Estimated by a model fitted to DFT

Task: estimate the ML-r2SCAN+rVV10 result for a Pt3Sn(111) coating on NaF(110) (remark: this method failed a lab check: a work of adhesion's change between two substrates).
Answer: work of separation 0.78 J/m²

Task: estimate the ML-r2SCAN+rVV10 result for a KHoS2(10-14)/ZnF2(101) junction.
Answer: work of separation 0.75 J/m²

Q: What does ML-r2SCAN+rVV10 give for Pnnm Zr2Se(010) on Pm-3n Nb3Au(111)?
A: The work of separation is 3.33 J/m².

Task: estimate the ML-r2SCAN+rVV10 result for Cmc21 Rb2S3(100) on Fddd Sc2Se3(001).
Answer: work of separation 0.77 J/m²

Q: What does ML-r2SCAN+rVV10 give for I4/mmm Bi2O2Te(101) on Pnma SrZnO2(001)?
A: The work of separation is 0.7 J/m².

Q: What does ML-r2SCAN+rVV10 give for R-3m PtCoO2(0001) on Pm-3m HfRu(111)?
A: The work of separation is 5.63 J/m².

Task: estimate the ML-r2SCAN+rVV10 result for Pm-3m TmIn3(110) on P4/mmm FePt(001).
Answer: work of separation 3 J/m²

Task: estimate the ML-r2SCAN+rVV10 result for a Th(110)/Mo3Si(110) junction.
Answer: work of separation 3.72 J/m²

Task: estimate the ML-r2SCAN+rVV10 result for a Bi3Se4(0001)/CrBr3(0001) junction (remark: this method failed a lab check: work of separation).
Answer: work of separation 0.23 J/m²

Q: What does ML-r2SCAN+rVV10 give for a Nd(0001)/SnSb2Te4(0001) junction (remark: this method failed a lab check: work of separation)?
A: The work of separation is 1.66 J/m².

Q: What does ML-r2SCAN+rVV10 give for C2/m Zn2V2O7(110) on P4/nmm LaOCl(001)?
A: The work of separation is 0.28 J/m².

Task: estimate the ML-r2SCAN+rVV10 result for a W(110) coating on VSi-terminated V3Si(001) (remark: this method has passed no lab check, and failed one on pairs that react).
Answer: work of separation 5.44 J/m²

Q: What does ML-r2SCAN+rVV10 give for a DyH2(111)/NbB2(0001) junction?
A: The work of separation is 3.34 J/m².

Q: What does ML-r2SCAN+rVV10 give for R-3m Bi2Te3(0001) on P63/mmc TlInS2(0001)?
A: The work of separation is 0.25 J/m².

Task: estimate the ML-r2SCAN+rVV10 result for Pm-3m YPt3(110) on Pm-3m Pd3Sn(100).
Answer: work of separation 3.67 J/m²

Task: estimate the ML-r2SCAN+rVV10 result for an Y(0001) coating on VSi-terminated V3Si(001) (remark: this method has passed no lab check, and failed one on pairs that react).
Answer: work of separation 3.31 J/m²